Predictions of a model fitted to DFT for materials that may not exist.

| Formula | Space group | System | Theory | Remark | (0/+1) CTL above the VBM [eV] |
|---|---|---|---|---|---|
| Cd2TeSe | I-42d | V on Cd's site | ML-HSE06 hybrid DFT | further charges may be stable | 0.93 |
| ScAl2N3 | Imm2 | O on N's site | ML-HSE06 hybrid DFT | further charges may be stable | 3.57 |
| TeSe2 | R-3m | interstitial H | ML-r2SCAN+rVV10 with HSE06 band edges | further charges may be stable | 0.36 |
| Se | P3₁21 | H interstitial | ML-r2SCAN+rVV10 with HSE06 band edges | further charges may be stable | 0.66 |
| NbLuO₄ | P2/c | substitutional N on the O site | ML-HSE06 hybrid DFT | further charges may be stable | 1.84 |
| Ga₂₁In₇BSb₂₈P | P2₁/c | substitutional Zr on the In site | ML-r2SCAN+rVV10 with HSE06 band edges | further charges may be stable | 0.53 |
| Cu₄Y₄Rb₂S₉ | C2/m | substitutional Al on the Cu site | ML-HSE06 hybrid DFT | further charges may be stable | 1.83 |
| CdMg₂Se₂S | Cmc2₁ | S antisite on the Se site | ML-r2SCAN with HSE06 band edges | further charges may be stable | 0.10 |
| ZnThSiO₅ | Pnnm | O self-interstitial | ML-DD-RSH-CAM | further charges may be stable | 2.11 |
| H₁₈OsC₂₇N₃O₈F₆ | P-1 | F vacancy | ML-DD-RSH-CAM | further charges may be stable | 1.44 |
| scheelite-type VErO₄ | - | vanadium self-interstitial | ML-r2SCAN with HSE06 band edges | further charges may be stable; 4f levels left out | 3.12 |
| palmierite-type V₂Sr₃O₈ | - | substitutional F on the O site | ML-r2SCAN with HSE06 band edges | further charges may be stable | 3.64 |
| WAl₄Sc₂O₁₂ | R-3 | Sc antisite on the Al site | ML-r2SCAN with HSE06 band edges | further charges may be stable | 0.77 |
| Ag₂P₃ | C2/m | substitutional N on the P site | ML-HSE06 hybrid DFT | further charges may be stable | 0.06 |
| SnAu₂K₂S₄ | P-1 | substitutional Nb on the Sn site | ML-HSE06 hybrid DFT | further charges may be stable | 1.66 |
| GeSe₂ | I-42d | substitutional As on the Ge site | ML-r2SCAN+rVV10 with HSE06 band edges | further charges may be stable | 1.08 |
| antifluorite K₂S | - | S vacancy | ML-DD-RSH-CAM | further charges may be stable | 3.65 |
| Fe₂SrO₁₀Te₂ | P2₁/c | Sr antisite on the Te site | ML-DD-RSH-CAM | further charges may be stable | 1.85 |
| GaInCu₂O₄ | P-3m1 | substitutional Rh on the In site | ML-r2SCAN with HSE06 band edges | further charges may be stable | 0.62 |
| In4AsP3 | P-43m | S on P's site | ML-r2SCAN+rVV10 with HSE06 band edges | further charges may be stable | 1.13 |
| BaMgSe₂ | I-42d | Ba antisite on the Se site | ML-DD-RSH-CAM | further charges may be stable | 3.20 |
| Ge₂N₂O | Cmc2₁ | N antisite on the O site | ML-r2SCAN meta-GGA | further charges may be stable | 0.36 |
| Bi₃Zn₂Al₇Te₉S₈ | P-1 | Te antisite on the Al site | ML-HSE06 hybrid DFT | further charges may be stable | 0.78 |
| PtN₂S₂ | C2/m | Na interstitial | ML-r2SCAN+rVV10 with HSE06 band edges | further charges may be stable | 2.16 |
| Be2SnSiP4 | P21 | P vacancy | ML-r2SCAN+rVV10 with HSE06 band edges | further charges may be stable | 0.79 |
| SrF₂ | Fm-3m | Sr self-interstitial | ML-HSE06 hybrid DFT | further charges may be stable | 8.22 |
| SrB2O4 | Pbcn | Pd on B's site | ML-HSE06 hybrid DFT | further charges may be stable | 1.87 |
| pyrochlore Ti₂Tm₂O₇ | - | substitutional Si on the Ti site | ML-HSE06 hybrid DFT | further charges may be stable; 4f levels left out | 0.61 |
| V2O5 | Pmmn | interstitial H | ML-HSE06 hybrid DFT | further charges may be stable | 2.54 |
| Sr3WO6 | R-3 | N on O's site | ML-r2SCAN with HSE06 band edges | further charges may be stable | 1.64 |
| Al₂CS | P-4m2 | substitutional Ir on the Al site | ML-HSE06 hybrid DFT | further charges may be stable | 0.86 |
| Mg₂SiO₄ | Imma | substitutional N on the O site | ML-HSE06 hybrid DFT | further charges may be stable | 1.35 |